formula & functional & remark & mass density [g cm⁻³] \\
\hline
amorphous Hf68Sr20Ti12 oxide & ML-r2SCAN+rVV10 & a learned potential made the glass & 7.75 \\
Ba$_{32}$W$_{13}$As$_9$Te$_{46}$ glass & ML-r2SCAN+rVV10 & a learned potential made the glass & 5.83 \\
Sb$_{54}$Se$_{13}$S$_{33}$ glass & ML-r2SCAN+rVV10 & a learned potential made the glass & 4.91 \\
Ba$_{43}$Si$_3$As$_{54}$ glass & ML-r2SCAN+rVV10 & a learned potential made the glass & 5.06 \\
amorphous Ta69Zn17Ga14 oxide & ML-r2SCAN+rVV10 & a learned potential made the glass & 7.16 \\
Sn$_{11}$Te$_{78}$Se$_{11}$ glass & ML-r2SCAN+rVV10 & a learned potential made the glass & 5.77 \\
(TeO$_2$)$_{0.798}$(Al$_2$O$_3$)$_{0.124}$(SiO$_2$)$_{0.079}$ glass & ML-r2SCAN+rVV10 & a learned potential made the glass & 4.91 \\
Si$_{39}$Te$_{35}$Se$_{26}$ glass & ML-r2SCAN+rVV10 & a learned potential made the glass & 3.81 \\